Q: What does ML-r2SCAN give for the a-SiO2/a-HfO2 heterostructure with a ternary oxide interlayer of 50 cation% Tc and 50 cation% Sr (remark: a learned potential made the glass; this method failed a lab check; the HfO2 is largely crystalline)?
A: The shift in threshold voltage is -0.704 V.

Q: What does ML-r2SCAN give for the a-SiO2/a-HfO2 heterostructure with a ternary oxide interlayer of 75 cation% Nb and 25 cation% Nd (remark: a learned potential made the glass; this method failed a lab check; the HfO2 is largely crystalline)?
A: The shift in threshold voltage is -0.239 V.

Task: estimate the ML-r2SCAN result for the a-SiO2/a-HfO2 heterostructure with a ternary oxide interlayer of 75 cation% Tl and 25 cation% Tc (remark: a learned potential made the glass; this method failed a lab check; the HfO2 is largely crystalline).
Answer: shift in threshold voltage -0.952 V

Task: estimate the ML-r2SCAN result for the a-SiO2/a-HfO2 heterostructure with a ternary oxide interlayer of 75 cation% Te and 25 cation% B (remark: a learned potential made the glass; this method failed a lab check; the HfO2 is largely crystalline).
Answer: shift in threshold voltage -0.861 V

Task: estimate the ML-r2SCAN result for the a-SiO2/a-HfO2 heterostructure with a ternary oxide interlayer of 75 cation% P and 25 cation% Eu (remark: a learned potential made the glass; this method failed a lab check; the HfO2 is largely crystalline).
Answer: shift in threshold voltage -0.468 V

Task: estimate the ML-r2SCAN result for the a-SiO2/a-HfO2 heterostructure with a ternary oxide interlayer of 75 cation% Tl and 25 cation% V (remark: a learned potential made the glass; this method failed a lab check; the HfO2 is largely crystalline).
Answer: shift in threshold voltage -1.002 V

Q: What does ML-r2SCAN give for amorphous SiO2/HfO2 with a mixed-oxide dipole layer (50% B, 50% Ho, 10.9×10¹⁴ cations/cm²) (remark: a learned potential made the glass; this method failed a lab check; the HfO2 is largely crystalline)?
A: The shift in threshold voltage is -0.237 V.

Task: estimate the ML-r2SCAN result for amorphous SiO2/HfO2 with a mixed-oxide dipole layer (50% Eu, 50% Lu, 10.9×10¹⁴ cations/cm²) (remark: a learned potential made the glass; this method failed a lab check; the HfO2 is largely crystalline).
Answer: shift in threshold voltage -0.353 V

Q: What does ML-r2SCAN give for the a-SiO2/a-HfO2 heterostructure with a ternary oxide interlayer of 75 cation% Li and 25 cation% Sr (remark: a learned potential made the glass; this method failed a lab check; the HfO2 is largely crystalline)?
A: The shift in threshold voltage is -0.965 V.

Q: What does ML-r2SCAN give for the a-SiO2/a-HfO2 heterostructure with a ternary oxide interlayer of 75 cation% Cs and 25 cation% Dy (remark: a learned potential made the glass; this method failed a lab check; the HfO2 is largely crystalline)?
A: The shift in threshold voltage is -1.769 V.

Task: estimate the ML-r2SCAN result for the a-SiO2/a-HfO2 heterostructure with a ternary oxide interlayer of 50 cation% Ge and 50 cation% Zr (remark: a learned potential made the glass; this method failed a lab check; the HfO2 is largely crystalline).
Answer: shift in threshold voltage -0.083 V

Task: estimate the ML-r2SCAN result for amorphous SiO2/HfO2 with an oxide layer of 75% Dy and 25% Ge (remark: a learned potential made the glass; this method failed a lab check; the HfO2 is largely crystalline).
Answer: shift in threshold voltage -0.312 V

Q: What does ML-r2SCAN give for the a-SiO2/a-HfO2 heterostructure with a ternary oxide interlayer of 75 cation% Ag and 25 cation% Ac (remark: a learned potential made the glass; this method failed a lab check; the HfO2 is largely crystalline)?
A: The shift in threshold voltage is -0.919 V.

Q: What does ML-r2SCAN give for the a-SiO2/a-HfO2 heterostructure with a ternary oxide interlayer of 75 cation% Ca and 25 cation% Ga (remark: a learned potential made the glass; this method failed a lab check; the HfO2 is largely crystalline)?
A: The shift in threshold voltage is -0.661 V.

Task: estimate the ML-r2SCAN result for the a-SiO2/a-HfO2 heterostructure with a ternary oxide interlayer of 75 cation% Cs and 25 cation% Zr (remark: a learned potential made the glass; this method failed a lab check; the HfO2 is largely crystalline).
Answer: shift in threshold voltage -1.700 V

Q: What does ML-r2SCAN give for the a-SiO2/a-HfO2 heterostructure with a ternary oxide interlayer of 75 cation% Al and 25 cation% B (remark: a learned potential made the glass; this method failed a lab check; the HfO2 is largely crystalline)?
A: The shift in threshold voltage is 0.136 V.

Task: estimate the ML-r2SCAN result for the a-SiO2/a-HfO2 heterostructure with a ternary oxide interlayer of 75 cation% Ti and 25 cation% Al (remark: a learned potential made the glass; this method failed a lab check; the HfO2 is largely crystalline).
Answer: shift in threshold voltage 0.006 V

Task: estimate the ML-r2SCAN result for amorphous SiO2/HfO2 with a mixed-oxide dipole layer (50% Ce, 50% Yb, 3.6×10¹⁴ cations/cm²) (remark: a learned potential made the glass; this method failed a lab check; the HfO2 is largely crystalline).
Answer: shift in threshold voltage -0.345 V

Task: estimate the ML-r2SCAN result for the a-SiO2/a-HfO2 heterostructure with a ternary oxide interlayer of 75 cation% U and 25 cation% In (remark: a learned potential made the glass; this method failed a lab check; the HfO2 is largely crystalline).
Answer: shift in threshold voltage -0.174 V

Task: estimate the ML-r2SCAN result for amorphous SiO2/HfO2 with an oxide layer of 75% Tb and 25% Na (remark: a learned potential made the glass; this method failed a lab check; the HfO2 is largely crystalline).
Answer: shift in threshold voltage -0.822 V

Q: What does ML-r2SCAN give for amorphous SiO2/HfO2 with a mixed-oxide dipole layer (50% Ga, 50% In, 3.6×10¹⁴ cations/cm²) (remark: a learned potential made the glass; this method failed a lab check; the HfO2 is largely crystalline)?
A: The shift in threshold voltage is -0.037 V.

Q: What does ML-r2SCAN give for the a-SiO2/a-HfO2 heterostructure with a ternary oxide interlayer of 50 cation% Sr and 50 cation% Zr (remark: a learned potential made the glass; this method failed a lab check; the HfO2 is largely crystalline)?
A: The shift in threshold voltage is -0.695 V.

Q: What does ML-r2SCAN give for the a-SiO2/a-HfO2 heterostructure with a ternary oxide interlayer of 50 cation% Nb and 50 cation% Y (remark: a learned potential made the glass; this method failed a lab check; the HfO2 is largely crystalline)?
A: The shift in threshold voltage is -0.198 V.